Machine-learning estimates, not calculations

P6_3/mmc Be(0001) deposited on Fm-3m PbS(110)
functional: ML-predicted r2SCAN+rVV10
remark: this method failed a lab check: work of separation
work of separation per unit area: 0.83 J m⁻²